* PdSn on H-terminated diamond(001): ML-r²SCAN with HSE06 band edges (remark: this method failed a lab check) n-type Schottky barrier 4.91 eV
* VIr3 on Ga2AsSb(110): ML-r²SCAN with HSE06 band edges (remark: this method failed a lab check) n-type Schottky barrier 0.13 eV
* Ta$_2$Co on a Ge(111) substrate: ML-r²SCAN with HSE06 band edges (remark: this method failed a lab check) n-type Schottky barrier 0.59 eV
* Sc$_5$Si$_3$ on an AlN(0001) substrate: ML-r²SCAN with HSE06 band edges (remark: this method failed a lab check) n-type Schottky barrier 2.16 eV
* Nb2Se3 on CdZnTe2(001): ML-r²SCAN with HSE06 band edges (remark: this method failed a lab check) n-type Schottky barrier 0.96 eV
* Y5Si3 on β-Ga2O3(010): ML-r²SCAN with HSE06 band edges (remark: this method failed a lab check) n-type Schottky barrier 0.08 eV
* TaPt$_3$ on a SiGe(100) substrate: ML-r²SCAN with HSE06 band edges (remark: this method failed a lab check) n-type Schottky barrier 0.75 eV
* ScB$_2$ on a N-terminated diamond(110) substrate: ML-r²SCAN with HSE06 band edges (remark: this method failed a lab check) n-type Schottky barrier 2.61 eV